Machine-learning estimates for real and hypothetical materials (not simulated directly).

La2YGaO6 (P2_1/c, monoclinic) / ML-r²SCAN / vibrational free energy (600 K): -77 meV/atom
KBiS2 (R-3m) / ML-r²SCAN+rVV10 / vibrational free energy (600 K): -186 meV/atom
Ba2(O2)F2 (C2/m, monoclinic) / ML-r²SCAN / vibrational free energy (600 K): -134 meV/atom
ScHfB4 (P6/mmm) / ML-r²SCAN / vibrational free energy (600 K): 12 meV/atom
Cu2Hg3BeAl2Te8 (P-4, tetragonal) / ML-r²SCAN+rVV10 / vibrational free energy (600 K): -208 meV/atom
Bi3In5O12 (Ia-3d, cubic) / ML-r²SCAN / vibrational free energy (600 K): -97 meV/atom
SrMg2WN4 (I-42m) / ML-r²SCAN / vibrational free energy (600 K): -42 meV/atom
MoN (Pm-3m, cubic) / ML-r²SCAN / vibrational free energy (600 K): -42 meV/atom